Approximate values: calculated results with some random noise added.

In this work, the conduction band lineup (second layer measured from the first layer) for the CdS1−xSex (x = 0.4375)–Zn0.9375Cd0.0625S0.3125Te0.6875 heterointerface on InP(001) at the approximate HSE06 + SOC level is 1.1 eV.
The conduction band lineup (second layer measured from the first layer) obtained with approximate HSE06 + SOC for the In0.1875Al0.75Ga0.0625P–GaAs heterointerface on GaAs(001) is 0.14 eV.
The conduction band lineup (second layer measured from the first layer) for the AlSb–Al0.4375Ga0.5625As0.0625Sb0.9375 heterointerface on GaSb(001), according to approximate HSE06 + SOC, is about -0.2 eV.
[approximate HSE06 + SOC] The conduction band lineup (second layer measured from the first layer) for the Zn0.9375Mg0.0625S0.9375Te0.0625–ZnxMg1−xSe (x = 0.9375) heterointerface on ZnSe(001) is about -0.33 eV.
The table lists the approximate HSE06 + SOC conduction band lineup (second layer measured from the first layer) for the In0.4375Al0.5625As0.75Sb0.25–In0.375Al0.3125Ga0.3125As heterointerface on AlP0.375Sb0.625(110) as -0.35 eV.
Evaluating the conduction band lineup (second layer measured from the first layer) for the Hg0.3125Cd0.0625Mg0.625S–CdSe heterointerface on InP(001) with approximate HSE06 + SOC gives about -0.52 eV.
Approximate HSE06 + SOC | the HgxCd1−xS (x = 0.1875)–MgS1−xSex (x = 0.75) heterointerface on InP(001) | conduction band lineup (second layer measured from the first layer) | 1.8 eV
